Learned estimates of DFT results for materials that may not exist (not first-principles results).

| formula | functional | remark | W_sep [J/m²] |
|---|---|---|---|
| Ag2SiS3(001) on ZrGe2(021) | ML-r2SCAN+rVV10 | this method failed a lab check | 0.8 |
| Ti(0001) on GaSb(111)A | ML-r2SCAN+rVV10 | this method failed a lab check | 2.7 |
| TiN(100) on Ag2F(10-10) | ML-r2SCAN+rVV10 | this method failed a lab check | 2.0 |
| CaAgP(10-10) on CdZnTe2(112) [zincblende (110)] | ML-r2SCAN+rVV10 | this method failed a lab check | 1.0 |
| tetragonal YSi2(001) on RbH(100) | ML-r2SCAN+rVV10 | this method failed a lab check | 0.5 |
| Nd2O2Se(01-11) on BeTe(110) | ML-r2SCAN+rVV10 | this method failed a lab check | 0.6 |
| NiSi(001) on Mg3P2(110) | ML-r2SCAN+rVV10 | this method failed a lab check | 1.6 |
| tetragonal GeO2(101) on YF3(010) | ML-r2SCAN+rVV10 | this method failed a lab check | 1.0 |
| SrSe(100) on Ta3N5(110) | ML-r2SCAN+rVV10 | this method failed a lab check | 0.7 |
| LaMg(100) on IrGe(001), coincidence cell 2 | ML-r2SCAN+rVV10 | this method failed a lab check | 3.4 |
| V2AlC(0001) on ZrCl2(0001), coincidence cell 2 | ML-r2SCAN+rVV10 | this method failed a lab check | 0.5 |
| WC(10-11) on YCu5(10-10) | ML-r2SCAN+rVV10 | this method failed a lab check | 3.5 |
| Fm-3m Au(111) on I41/amd YSi2(001) | ML-r2SCAN+rVV10 | this method failed a lab check | 2.4 |
| Pt2B(10-10) on Si(100) | ML-r2SCAN+rVV10 | this method failed a lab check | 3.1 |
| CsPbCl3(100) on La2SiO5(010), coincidence cell 2 | ML-r2SCAN+rVV10 | this method failed a lab check | 0.7 |
| CuGaTe2(110) on Bi2In4S9(001) | ML-r2SCAN+rVV10 | this method failed a lab check | 0.6 |
| Na2S(111) on cubic SrZrO3(100) | ML-r2SCAN+rVV10 | this method failed a lab check | 1.0 |
| InN(11-20) on BeO(10-10) | ML-r2SCAN+rVV10 | this method failed a lab check | 0.9 |
| HoAs(100) on Sr3Ti2O7(001) | ML-r2SCAN+rVV10 | this method failed a lab check | 0.9 |
| F-43m NbFeSb(100) on P21/c LaTaO4(100) | ML-r2SCAN+rVV10 | this method failed a lab check | 1.4 |
| Pt3Si(10-1) on Dy2O3(110) | ML-r2SCAN+rVV10 | this method failed a lab check | 1.8 |
| HgCdTe2(112) [zincblende (110)] on TiS2(0001) | ML-r2SCAN+rVV10 | this method failed a lab check | 0.2 |
| Ba2SnO4(001) on SnSe(100) (Pnma) | ML-r2SCAN+rVV10 | this method failed a lab check | 0.6 |
| YF3(010) on CuGaSe2(101) | ML-r2SCAN+rVV10 | this method failed a lab check | 0.3 |
| Cu2ZnSiTe4(001) on Ta2C(01-11) | ML-r2SCAN+rVV10 | this method failed a lab check | 1.7 |
| Mo5Si3(101) on ScRh3(100) | ML-r2SCAN+rVV10 | this method failed a lab check | 5.1 |
| Ta2B(001) on rhombohedral GeTe(11-20) | ML-r2SCAN+rVV10 | this method failed a lab check | 2.9 |
| Bi2O2Se(103) on SrSe(100) | ML-r2SCAN+rVV10 | this method failed a lab check | 0.7 |
| OsSi(110) on Si(110), coincidence cell 4 | ML-r2SCAN+rVV10 | this method failed a lab check | 3.2 |
| NbRu(101) on Si(110) | ML-r2SCAN+rVV10 | this method failed a lab check | 3.7 |
| NbB(010) on FeAs2(101) | ML-r2SCAN+rVV10 | this method failed a lab check | 4.1 |
| AlInAs2(100) [zincblende (110)] on GeSb2Te4(0001) | ML-r2SCAN+rVV10 | this method failed a lab check | 0.3 |